Estimates for ideal, clean interfaces

Crystal	Method	Remark	Work of separation [J/m²]
Pm-3m SrHg (111)/Im-3m V (111) interface	ML-r2SCAN+rVV10	-	2.32
Pd(111) on PbF2(111) (fluorite structure)	ML-r2SCAN+rVV10	this method failed a lab check: a work of adhesion's change between two substrates	0.9
Pm-3m Ni3Si (110)/I-42d AgInSe2 (110) interface	ML-r2SCAN+rVV10	this method failed a lab check: work of separation	2.2
P-3m1 SnS2 (0001)/R3m RbIO3 (11-20) interface	ML-r2SCAN+rVV10	-	0.24
C2/m TaAs2(10-1) on P6/mmm FeSn(10-10)	ML-r2SCAN+rVV10	-	1.7
R-3m Sr2NI (10-14)/I-42d CuBSe2 (110) interface	ML-r2SCAN+rVV10	-	0.49
P6/mmm YbSi2 (11-20)/Pm-3m NbO (100) interface	ML-r2SCAN+rVV10	-	2.91
P4/mbm Mo3B2 (201)/Im-3m Na (110) interface	ML-r2SCAN+rVV10	-	1.58